| Compound | Symmetry | Case | Method | Remark | Result |
|---|---|---|---|---|---|
| amorphous Si0.9Al0.1O1.95 on In2AsP | - | - | ML-r2SCAN with hybrid band edges | a learned potential made the glass; this method failed a lab check | electron tunneling barrier 4.79 eV |
| orthorhombic CdAg2GeTeS3 | Pmn2_1 | - | ML-DFT-r2SCAN | - | clamped-ion permittivity ε∞ computed with the r2SCAN functional 7.36 |
| monoclinic LaZn2PN4 | Cm | Zn self-interstitial (Zn_i) | an ML model of the study of a defect (r2SCAN, against HSE06's band edges) | further charges may be stable | E_form (mid-gap Fermi level, growth conditions favoring the defect) 3.66 eV |
| LaTh2TeRh3C3 | P-4 | (001) surface | ML-DFT-r2SCAN | - | workfunction 3.00 eV |
| Rb6PuU2Se18Br3 | P1 | - | ML-r2SCAN+U | - | electron band mass 15.5 m_0 |
| amorphous Al53Si32Hf15 oxynitride with 25% N | - | - | ML-r2SCAN with HSE06's shift | a learned potential made the glass; this method failed a lab check | predicted optical gap E_opt from Tauc extrapolation 4.77 eV |
| tetragonal Bi2SiO8S | I-4 | - | ML-DFT-HSE06 | - | ΔHf -1.65 eV/atom |
| SrZrxHf1−xO3 (x = 0.25)–SrHfxTi1−xO3 (x = 0.25) heterointerface, pseudomorphic on SrHf0.25Ti0.75O3(001) | - | - | an ML model of a dielectric-dependent hybrid + SOC | this method failed a lab check | conduction band offset of SrHf0.25Ti0.75O3 with respect to SrZr0.25Hf0.75O3 -1.99 eV |